Estimates from a network trained on simulations for known or invented materials (not simulated directly):

We ran ML-r²SCAN on Co2Zn2P3 (space group C2/m) and found that its heat of formation is -0.26 eV/atom. We ran ML-r²SCAN on InGa₂Pd₈ (space group C2/m) and found that its heat of formation is -0.50 eV/atom. When NdCa₂P₂Cl (space group P-3m1) is calculated with ML-vdW-DF-cx, the heat of formation is -1.71 eV/atom. We ran ML-r²SCAN on Sr₅Ni₃Sb₄Ir₂ (space group P4/mmm) and found that its heat of formation is -0.67 eV/atom. We ran ML-r²SCAN on Ta3Mg2Mo3 (space group Immm) and found that its heat of formation is 0.03 eV/atom. We ran ML-r²SCAN+rVV10 on TiAg₃S₄ (space group R-3m) and found that its heat of formation is -0.54 eV/atom. When YZnCsSe₃ (space group Cmcm) is calculated with ML-r²SCAN+rVV10, the heat of formation is -1.68 eV/atom. We ran ML-r²SCAN+rVV10 on Ni2Pt8Au (space group C2/m) and found that its heat of formation is -0.04 eV/atom. We ran ML-HSE on Ba3Ti7Mn3Al2O23 (space group Pmc21) and found that its heat of formation is -3.04 eV/atom. We ran ML-r²SCAN on Pt₃Ni₄UNp₃SrS₁₂ (space group P-1) and found that its heat of formation is -1.28 eV/atom. We ran ML-r²SCAN on CrAl₂N₃ (space group Cmc2₁) and found that its heat of formation is -1.14 eV/atom. When Ba4PtC3 (space group Amm2) is calculated with ML-r²SCAN, the heat of formation is -0.20 eV/atom. When lanthanum trialuminide (space group P6₃/mmc) is calculated with ML-r²SCAN, the heat of formation is -0.46 eV/atom. When ordered Mg₀.₅Cd₀.₂₅Hg₀.₂₅Te₀.₈₇₅Se₀.₁₂₅ (space group Pc) is calculated with ML-r²SCAN, the heat of formation is -0.75 eV/atom. When ordered Mg₂Zn₀.₇₅Hg₀.₂₅As₂ (space group Pmmn) is calculated with ML-r²SCAN, the heat of formation is -0.55 eV/atom. When Cd₃Zr₃Y₂Gd₃ (space group I4/mmm) is calculated with ML-r²SCAN, the heat of formation is -0.14 eV/atom. We ran ML-rev-vdW-DF2 on Pd₃Bi₂Se₆ (space group P-3m1) and found that its heat of formation is -0.31 eV/atom. When Ca₂BaGe₃O₉ (space group Cmcm) is calculated with ML-r²SCAN, the heat of formation is -2.48 eV/atom. We ran ML-r²SCAN on Mg2Al3Pt23 (space group P4mm) and found that its heat of formation is -0.50 eV/atom. We ran ML-r²SCAN+rVV10 on Y₃As₂Te (space group P-3m1) and found that its heat of formation is -1.81 eV/atom. When K₁₄H₁₄O₆ (space group Amm2) is calculated with ML-r²SCAN+rVV10, the heat of formation is -0.92 eV/atom. When Rh₆TaSb (space group Pmmn) is calculated with ML-r²SCAN, the heat of formation is -0.45 eV/atom. When ScIrP₂O₈ (space group C2/m) is calculated with ML-r²SCAN+U, the heat of formation is -2.43 eV/atom. When MgHfAsN (space group R-3m) is calculated with ML-r²SCAN, the heat of formation is -1.21 eV/atom.